Estimated by a model fitted to DFT

La$_2$Si$_2$O$_7$(001) with a Co$_2$MnSi(111) overlayer; estimated r2SCAN+rVV10 (remark: this method failed a lab check: work of separation); ideal work of separation: 1.43 J m-2
Er$_2$O$_2$Se(01-11) with a NiB(110) overlayer; estimated r2SCAN+rVV10 (remark: this method failed a lab check: work of separation); ideal work of separation: 1.29 J m-2
δ-MoN-type MoN(10−11) covered by RuAl(110); estimated r2SCAN+rVV10 (remark: this method has passed no lab check, and failed one on pairs that react); ideal work of separation: 3.77 J m-2
HoRh(100) with a Ba$_3$SnO(100) overlayer; estimated r2SCAN+rVV10; ideal work of separation: 2.19 J m-2
Au(001) on VSi2(11−21) (C40 structure); estimated r2SCAN+rVV10 (remark: this method has passed no lab check, and failed one on pairs that react); ideal work of separation: 2.72 J m-2
fcc Co(110) with a Na(111) overlayer; estimated r2SCAN+rVV10; ideal work of separation: 1.48 J m-2
Ba$_3$SiO$_5$(001) with a TaC(100) overlayer; estimated r2SCAN+rVV10 (remark: this method failed a lab check: work of separation); ideal work of separation: 1.25 J m-2
Imm2 Cu2SnTe3(101) on Fm-3m Cs2PbCl6(111); estimated r2SCAN+rVV10 (remark: this method failed a lab check: work of separation); ideal work of separation: 0.8 J m-2
NbRuSb(110) with a LuNiSb(110) overlayer; estimated r2SCAN+rVV10; ideal work of separation: 3.71 J m-2
Fm-3m Ca(110) on P42/mnm SnO2(110); estimated r2SCAN+rVV10 (remark: this method failed a lab check: work of separation); ideal work of separation: 2.41 J m-2
Bi(0001) with a TiSi$_2$(001) [Cmcm] overlayer; estimated r2SCAN+rVV10; ideal work of separation: 0.58 J m-2
BaWO$_4$(001) with a cubic CdS(100) overlayer; estimated r2SCAN+rVV10; ideal work of separation: 0.71 J m-2
Ru$_5$Si$_3$(110) with a PdTe(10-10) overlayer; estimated r2SCAN+rVV10; ideal work of separation: 2.54 J m-2
Sr$_2$NI(0001) with an Al(110) overlayer; estimated r2SCAN+rVV10 (remark: this method failed a lab check: work of separation); ideal work of separation: 0.22 J m-2
Fm-3m Li2Se(111) on I222 Ag2BaSnSe4(010); estimated r2SCAN+rVV10; ideal work of separation: 0.28 J m-2
ScNi$_2$(111) with a TiB$_2$(0001) overlayer; estimated r2SCAN+rVV10; ideal work of separation: 5.01 J m-2